Estimated by a model fitted to DFT

When P63/mmc TlInS2(10-10) on Fm-3m LiBr(100) is calculated with ML-predicted r²SCAN+rVV10, the work of separation per unit area is 0.26 J/m2.